# Surrogate-model predictions for known or invented materials (not simulated directly)

[ML-r2SCAN+rVV10] cubic TiC(100) grown on fcc Rh(111) (remark: this method failed a lab check): work of separation = 3.66 J/m²
[ML-r2SCAN+rVV10] cubic CsPbBr₃(110) grown on monoclinic AlGa₃N₄(010) [wurtzite (11-20)] (remark: this method failed a lab check): work of separation = 0.60 J/m²
[ML-r2SCAN+rVV10] hexagonal Ti₂AlC(0001) grown on InSe(0001) (P6₃/mmc) (remark: this method failed a lab check): work of separation = 2.53 J/m²
[ML-r2SCAN+rVV10] antifluorite Mg₂Si(111) grown on orthorhombic Ca₂Ge(100) (remark: this method failed a lab check): work of separation = 1.15 J/m²
[ML-r2SCAN+rVV10] F-43m LiZnN(110) on P63/mmc Cd(0001) (remark: this method failed a lab check): work of separation = 1.07 J/m²
[ML-r2SCAN+rVV10] tetragonal BaMoO₄(101) grown on β-BaB₂O₄(112̄0) (remark: this method failed a lab check): work of separation = 0.94 J/m²
[ML-r2SCAN+rVV10] tetragonal Ir₃Si(001) grown on orthorhombic Ba₂ZnBi₂(010) (remark: this method failed a lab check): work of separation = 2.01 J/m²
[ML-r2SCAN+rVV10] B2 TbMg(100) grown on cubic BP(110) (remark: this method failed a lab check): work of separation = 2.84 J/m²